A fitted model's guesses for possibly hypothetical materials (not first-principles results):

| Compound | Symmetry | Method | Remark | Result |
|---|---|---|---|---|
| La2In2Ni3WO16 | I-4 | ML-r2SCAN meta-GGA | - | hole mass 5 m_0 |
| melt-quenched amorphous silicon yttrium oxide (Y/(Si+Y) = 0.47) | - | ML-r2SCAN meta-GGA | a learned potential made the glass | total dielectric constant (electronic + ionic) 10 |
| Na2AcPuO6 | P21/c | ML-r2SCAN meta-GGA | - | hole mass 4 m_0 |
| Al3Sn gate on SiO2 | - | ML-r2SCAN meta-GGA | a learned potential made the glass | unrelaxed work of separation 0.5 J/m² |